MgZn2S3 (Imm2), Al on Mg's site, in the growth that favours it most | ML-r²SCAN with HSE06 band edges (remark: further charges may be stable) | midgap formation energy: -0.51 eV
magnesium fluoride (MgF<sub>2</sub>) (P4<sub>2</sub>/mnm), interstitial C atom (C<sub>i</sub>), at the allowed chemical potentials that minimize its formation energy | ML-r²SCAN with HSE06 band edges (remark: further charges may be stable) | midgap formation energy: 6.33 eV
PN<sub>2</sub>H (P2<sub>1</sub>2<sub>1</sub>2<sub>1</sub>), P monovacancy (V<sub>P</sub>), at the allowed chemical potentials that minimize its formation energy | ML-r²SCAN with HSE06 band edges (remark: further charges may be stable) | midgap formation energy: 6.25 eV
barium strontium gallium selenide (BaSrGa<sub>2</sub>Se<sub>5</sub>) (Pca2<sub>1</sub>), As on the Se site (As<sub>Se</sub>), at the allowed chemical potentials that minimize its formation energy | ML-r²SCAN with HSE06 band edges (remark: further charges may be stable) | midgap formation energy: 0.86 eV
CuLa<sub>3</sub>GeSe<sub>7</sub> (P6<sub>3</sub>), Al on the Ge site (Al<sub>Ge</sub>), at the allowed chemical potentials that minimize its formation energy | ML-r²SCAN+rVV10 with HSE06 band edges (remark: further charges may be stable) | midgap formation energy: -0.37 eV
Zn2V2O7 (C2/c), Cu on Zn's site, in the growth that favours it most | ML-r²SCAN with HSE06 band edges (remark: further charges may be stable) | midgap formation energy: 0.31 eV
ordered Li<sub>2</sub>Se<sub>0.8</sub>S<sub>0.2</sub> (R-3m), F on the S site (F<sub>S</sub>), at the allowed chemical potentials that minimize its formation energy | ML-r²SCAN with HSE06 band edges (remark: further charges may be stable) | midgap formation energy: 0.48 eV
zinc tin phosphide (ZnSnP<sub>2</sub>) (I-42d), Al on the Sn site (Al<sub>Sn</sub>), at the allowed chemical potentials that minimize its formation energy | ML-r²SCAN with HSE06 band edges (remark: further charges may be stable) | midgap formation energy: -0.03 eV
barium silver antimonide (BaAgSb) (P6<sub>3</sub>/mmc), interstitial H atom (H<sub>i</sub>), at the allowed chemical potentials that minimize its formation energy | ML-r²SCAN+rVV10 with HSE06 band edges (remark: further charges may be stable) | midgap formation energy: 0.74 eV
Pb4Zr3TiO12 (I4mm), F on O's site | an ML model of the study of a defect (r²SCAN, against HSE06's band edges) (remark: further charges may be stable) | defect formation energy at mid-gap under the most favorable growth conditions: -0.33 eV
Ni3(AsO4)2 (P21/c), Se on O's site, in the growth that favours it most | ML-r²SCAN with HSE06 band edges (remark: further charges may be stable) | midgap formation energy: 2.62 eV
Te<sub>2</sub>Pt<sub>3</sub>O<sub>8</sub> (Pbam), O monovacancy (V<sub>O</sub>), at the allowed chemical potentials that minimize its formation energy | ML-r²SCAN with HSE06 band edges (remark: further charges may be stable) | midgap formation energy: 1.31 eV
CaSi<sub>2</sub>S<sub>5</sub> (C2/m), S on the Si site (S<sub>Si</sub>), at the allowed chemical potentials that minimize its formation energy | ML-r²SCAN with HSE06 band edges (remark: further charges may be stable) | midgap formation energy: 1.90 eV
BaF₇Ta (Pa3̄), O(F), at the chemical potential limit most favorable to the defect | ML-r²SCAN with HSE06 band edges (remark: further charges may be stable) | midgap formation energy: 1.63 eV
ordered ZnGe<sub>0.5</sub>Sn<sub>0.5</sub>As<sub>2</sub> (I-4), Ge monovacancy (V<sub>Ge</sub>), at the allowed chemical potentials that minimize its formation energy | ML-r²SCAN+rVV10 with HSE06 band edges (remark: further charges may be stable) | midgap formation energy: 1.52 eV
AlSr<sub>2</sub>GeP (P2<sub>1</sub>/m), As on the P site (As<sub>P</sub>), at the allowed chemical potentials that minimize its formation energy | ML-r²SCAN+rVV10 with HSE06 band edges (remark: further charges may be stable) | midgap formation energy: 0.12 eV
Ca<sub>2</sub>O<sub>3</sub>H<sub>2</sub> (P-3m1), native Ca interstitial (Ca<sub>i</sub>), at the allowed chemical potentials that minimize its formation energy | ML-r²SCAN with HSE06 band edges (remark: further charges may be stable) | midgap formation energy: 2.86 eV
Sc<sub>2</sub>ZnS<sub>4</sub> thiospinel, interstitial H atom (H<sub>i</sub>), at the allowed chemical potentials that minimize its formation energy | ML-r²SCAN+rVV10 with HSE06 band edges (remark: further charges may be stable) | midgap formation energy: 1.03 eV
indium aluminum oxide (In<sub>2</sub>AlO<sub>4</sub>) (P2<sub>1</sub>/m), interstitial Zn atom (Zn<sub>i</sub>) | an ML model of the study of a defect (r²SCAN, against HSE06's band edges, with one trapped carrier's self-interaction removed) (remark: further charges may be stable) | defect formation energy at mid-gap under the most favorable growth conditions: 1.53 eV
Cu3Ag2Ge10N15 (C2), interstitial Ge, in the growth that favours it most | ML-r²SCAN with HSE06 band edges (remark: further charges may be stable) | midgap formation energy: 4.50 eV
ordered BaSe<sub>0.8</sub>Te<sub>0.2</sub> (Immm), La on the Ba site (La<sub>Ba</sub>), at the allowed chemical potentials that minimize its formation energy | ML-r²SCAN+rVV10 with HSE06 band edges (remark: further charges may be stable) | midgap formation energy: -0.83 eV
Ag4HgGe2S7 (Cc), La on Hg's site, in the growth that favours it most | ML-r²SCAN with HSE06 band edges (remark: further charges may be stable) | midgap formation energy: 0.84 eV
Ba3Sc4O9 (R-3m), K on Ba's site, in the growth that favours it most | ML-r²SCAN with HSE06 band edges (remark: further charges may be stable) | midgap formation energy: -0.86 eV
WPt<sub>8</sub>Ba<sub>8</sub>Te<sub>7</sub>O<sub>48</sub> (P312), Tm on the W site (Tm<sub>W</sub>) | an ML model of the study of a defect (r²SCAN, against HSE06's band edges) (remark: further charges may be stable) | defect formation energy at mid-gap under the most favorable growth conditions: 2.41 eV